Values estimated by a neural network for materials that may not exist

Within ML-r²SCAN, a neutral Al-site vacancy (V_Al) in tetragonal Al2 Fe5 Pt1 [P-4m2, No. 115] (aluminum-rich environment) is found to have an energy of formation of 2.50 eV.
Within ML-r²SCAN, a neutral O-site vacancy (V_O) in double perovskite Sr2ScSbO6 [P2_1/c, No. 14] (oxygen-rich environment) is found to have an energy of formation of 4.72 eV.
Within ML-r2SCAN+rVV10, a neutral O-site vacancy (V_O) in monoclinic C14H20Tm2NaO2P [Cc, No. 9] (oxygen-rich environment) is found to have an energy of formation of 4.51 eV.
Within ML-r²SCAN, a neutral Zn-site vacancy (V_Zn) in monoclinic ZnMoO4 (zinc-rich environment) is found to have an energy of formation of 6.61 eV.